Estimates from a network trained on simulations for known or invented materials (not first-principles results)

Fd-3m ScNi2(100) on P63/mmc CuScO2(11-20) by ML-r2SCAN+rVV10 (remark: this method failed a lab check) => work of separation W_sep 2.53 J/m^2
P-4m2 InGaAs2(100) [zincblende (110)] on Pnnm PtGe2(101) by ML-r2SCAN+rVV10 (remark: this method failed a lab check) => work of separation W_sep 1.33 J/m^2
Cmcm YSi(111) on C2/m NbSb2(20-1) by ML-r2SCAN+rVV10 (remark: this method failed a lab check) => work of separation W_sep 1.68 J/m^2
Fm-3m GeTe(100) on I4/mmm PbF4(001) by ML-r2SCAN+rVV10 (remark: this method failed a lab check) => work of separation W_sep 1.74 J/m^2
Cmc21 HfGeTe4(010) on Pbam Bi2Al4O9(010) by ML-r2SCAN+rVV10 (remark: this method failed a lab check) => work of separation W_sep 0.19 J/m^2
F-43m LiZnP(110) on Pn-3m Cu2O(110) by ML-r2SCAN+rVV10 (remark: this method failed a lab check) => work of separation W_sep 1.58 J/m^2
Fm-3m Cu(111) on Pm-3n Nb3Pt(100) by ML-r2SCAN+rVV10 (remark: this method failed a lab check) => work of separation W_sep 3.61 J/m^2
Im-3 IrP3(110) on F-43m CdTe(110) by ML-r2SCAN+rVV10 (remark: this method failed a lab check) => work of separation W_sep 1.07 J/m^2